Estimated by a model fitted to DFT

crystal & method & remark & ideal work of separation [J/m^2] \\
\hline
P-3m1 PdTe2(0001) on P63/mmc MoS2(0001) & surrogate r2SCAN+rVV10 & this method failed a lab check: work of separation & 0.3 \\
Fm-3m GdSb(100) on P42/mnm RuO2(100) & surrogate r2SCAN+rVV10 & - & 2.9 \\
Ti$_3$Ge(110) on a MgBe$_2$N$_2$(0001) substrate & surrogate r2SCAN+rVV10 & this method failed a lab check: work of separation & 1.5 \\
LaRh$_2$(110) on a Ca$_3$AsN(100) substrate & surrogate r2SCAN+rVV10 & this method failed a lab check: work of separation & 1.8 \\
molybdenum(110) on an InGaN$_2$(110) [wurtzite (10-10)] substrate & surrogate r2SCAN+rVV10 & this method failed a lab check: work of separation & 2.8 \\
Fm-3m Ca(111) on Fm-3m ZrB12(111) & surrogate r2SCAN+rVV10 & - & 3.4 \\
iron monosilicide (110) on a TaRuSb(110) substrate & surrogate r2SCAN+rVV10 & - & 4.4 \\
I41md TaAs(001) on Im-3m Li(100) & surrogate r2SCAN+rVV10 & - & 1.4 \\